Machine-learning estimates, not calculations

When a cubic Ti2C(100)/tetragonal Ba2Nb5O9(001) stack is calculated with ML-estimated r2SCAN+rVV10, the ideal work of separation is 3.4 J m-2.
We ran ML-estimated r2SCAN+rVV10 on a Sr(001)/ReO3(110) stack (remark: this method has passed no lab check, and failed one on pairs that react) and found that its ideal work of separation is 2.2 J m-2.
When an orthorhombic VB(010)/cubic Mg3NF3(100) stack is calculated with ML-estimated r2SCAN+rVV10 (remark: this method failed a lab check: work of separation), the ideal work of separation is 3.2 J m-2.
When a cubic GaN(110)/cubic NaF(100) stack is calculated with ML-estimated r2SCAN+rVV10, the ideal work of separation is 0.5 J m-2.